A fitted model's guesses for known or invented materials

Formula  Symmetry  Theory  K0 [GPa]
BaGeB2S6  Pm  ML-r2SCAN+rVV10  42
Hf3TiIn4B4  P2/m  ML-r²SCAN  116